ML estimates for real and hypothetical materials (not calculations):

Calculations on Mn on Mg's site in Mg3ZnO4 (space group Cm) with ML-r2SCAN with HSE06 band edges (remark: further charges may be stable) yield a (+1/0) charge transition level above the VBM of 2.01 eV.
Calculations on the point defect C_O in BaO (baria) (space group Fm-3m, cubic) with ML-r2SCAN with HSE06 band edges (remark: further charges may be stable) yield a (+1/0) charge transition level above the VBM of 2.09 eV.
With ML-r2SCAN with HSE06 band edges, we obtain for the point defect F_O in NbNaO2 (space group R3m, rhombohedral) (remark: further charges may be stable) a (+1/0) charge transition level above the VBM of 1.12 eV.
With ML-r2SCAN with HSE06 band edges, we obtain for the point defect Ga_Sr in Sr6ScGaB6O18 (space group R-3, rhombohedral) (remark: further charges may be stable) a (+1/0) charge transition level above the VBM of 3.53 eV.
With ML-HSE06, we obtain for the point defect P_i in Bi2Al4CaP8 (space group R3m, rhombohedral) (remark: further charges may be stable) a (+1/0) charge transition level above the VBM of 0.51 eV.
With ML-HSE06, we obtain for interstitial Ta in MgTa2O6 (space group Pbcn) (remark: further charges may be stable) a (+1/0) charge transition level above the VBM of 4.46 eV.
Calculations on the point defect Cu_i in ZnSb2O4 (zinc antimonite) (space group P21/c, monoclinic) with ML-DD-RSH-CAM (remark: further charges may be stable) yield a (+1/0) charge transition level above the VBM of 3.79 eV.
With ML-HSE06, we obtain for the point defect F_O in AlCd2AgO4 (space group I-42m, tetragonal) (remark: further charges may be stable) a (+1/0) charge transition level above the VBM of 1.35 eV.
With ML-r2SCAN+rVV10 with HSE06 band edges, we obtain for the point defect Zr_Y in CuYBaTe3 (space group Cmcm, orthorhombic) (remark: further charges may be stable) a (+1/0) charge transition level above the VBM of 0.81 eV.
Calculations on the point defect S_i in Ag3BS3 (space group Pnma, orthorhombic) with ML-r2SCAN with HSE06 band edges (remark: further charges may be stable) yield a (+1/0) charge transition level above the VBM of 0.36 eV.
Calculations on the point defect Zn_Fe in Al4Fe2Zn3O12 (space group C2/m, monoclinic) with ML-HSE06 (remark: further charges may be stable) yield a (+1/0) charge transition level above the VBM of 0.01 eV.
With ML-HSE06, we obtain for the point defect Tm_Ba in SnGaBaH (space group P3m1, trigonal) (remark: further charges may be stable; 4f levels left out) a (+1/0) charge transition level above the VBM of 0.80 eV.
With ML-r2SCAN+rVV10 with HSE06 band edges, we obtain for the point defect F_Te in Cs2Te3 (space group Cmc21, orthorhombic) (remark: further charges may be stable) a (+1/0) charge transition level above the VBM of 0.52 eV.
With ML-HSE06, we obtain for the point defect As_Se in Ca18Te10Se5S3 (space group C2/m, monoclinic) (remark: further charges may be stable) a (+1/0) charge transition level above the VBM of 0.10 eV.
With ML-DD-RSH-CAM, we obtain for the point defect Mo_V in VCu3S4 (space group P-43m, cubic) (remark: further charges may be stable) a (+1/0) charge transition level above the VBM of 1.26 eV.
With ML-r²SCAN, we obtain for Y on Ge's site in GeO2 (space group P3121) (remark: further charges may be stable) a (+1/0) charge transition level above the VBM of 1.07 eV.
Calculations on the point defect H_i in Sn7SrP10 (space group P1, triclinic) with ML-DD-RSH-CAM (remark: further charges may be stable) yield a (+1/0) charge transition level above the VBM of 1.21 eV.
With ML-HSE06, we obtain for the point defect F_Se in Zn6Se5S (space group C2/m, monoclinic) (remark: further charges may be stable) a (+1/0) charge transition level above the VBM of 1.49 eV.
With ML-HSE06, we obtain for the point defect Se_Zr in ZrSr3Se5 (space group C2/c, monoclinic) (remark: further charges may be stable) a (+1/0) charge transition level above the VBM of 0.36 eV.
With ML-HSE06, we obtain for the point defect Cl_O in Sc2Se3O10 (space group P21/c, monoclinic) (remark: further charges may be stable) a (+1/0) charge transition level above the VBM of 2.71 eV.
With ML-DD-RSH-CAM, we obtain for the point defect Y_Ge in GeY2O4 (space group Pnma, orthorhombic) (remark: further charges may be stable) a (+1/0) charge transition level above the VBM of 3.48 eV.
Calculations on Sn on N's site in Ba2CdN2 (space group Cmc21) with ML-HSE06 (remark: further charges may be stable) yield a (+1/0) charge transition level above the VBM of 0.73 eV.
With ML-HSE06, we obtain for the point defect F_S in SrS3 (strontium trisulfide) (space group P-421m, tetragonal) (remark: further charges may be stable) a (+1/0) charge transition level above the VBM of 0.47 eV.
Calculations on As on S's site in MgAsS3 (space group C2/m) with ML-r2SCAN+rVV10 with HSE06 band edges (remark: further charges may be stable) yield a (+1/0) charge transition level above the VBM of 1.11 eV.
With ML-r2SCAN with HSE06 band edges, we obtain for O on P's site in RhP2 (space group P21/c) (remark: further charges may be stable) a (+1/0) charge transition level above the VBM of 0.49 eV.
Calculations on the point defect Cu_Zn in BeZnSi2N4 (space group I-4, tetragonal) with ML-HSE06 (remark: further charges may be stable) yield a (+1/0) charge transition level above the VBM of 0.47 eV.
With ML-HSE06, we obtain for the point defect V_P in Si2B11P (space group P6322, hexagonal) (remark: further charges may be stable) a (+1/0) charge transition level above the VBM of 1.33 eV.
With ML-r2SCAN with HSE06 band edges, we obtain for the point defect Cl_O in Bi4As2O11 (space group P-1, triclinic) (remark: further charges may be stable) a (+1/0) charge transition level above the VBM of 3.07 eV.
Calculations on Mn on Bi's site in Al4Bi3As (space group P-43m) with ML-HSE06 (remark: further charges may be stable) yield a (+1/0) charge transition level above the VBM of 0.01 eV.
Calculations on Br on S's site in Zn4(P2S6)3 (space group C2/m) with ML-r2SCAN+rVV10 with HSE06 band edges (remark: further charges may be stable) yield a (+1/0) charge transition level above the VBM of 1.48 eV.
Calculations on the point defect Hg_S in Sc2HgS4 (space group P2/m, monoclinic) with ML-r2SCAN with HSE06 band edges (remark: further charges may be stable) yield a (+1/0) charge transition level above the VBM of 1.57 eV.
Calculations on interstitial O in Ba3Ge2WO10 (space group P63) with ML-DD-RSH-CAM (remark: further charges may be stable) yield a (+1/0) charge transition level above the VBM of 2.76 eV.